Calculated results with some random noise added

zinc-blende ZnSe, aluminum atom occupying a zinc lattice site paired with a chlorine atom occupying a selenium lattice site; approximate HSE06 (remark: the host may rearrange around Al_Zn–Cl_Se(0)); binding energy E_b for (Al_Zn–Cl_Se)⁰ formed from Al_Zn¹⁺ + Cl_Se¹⁺ + 2 e⁻ (isolated defects minus complex): -0.27 eV
zinc-blende BN, magnesium atom occupying a boron lattice site paired with a boron vacancy defect; approximate HSE06 (remark: Mg_B–v_B(-4) may not be converged; Mg_B–v_B can rearrange into a lower defect); (3−/4−) CTL above the VBM: 4.89 eV